Machine-learning estimates:

Within ML-HSE06, the (110) surface of Ra3AlN3 (P21/c) (from the bulk band edges) is found to have an IP of 2.02 eV.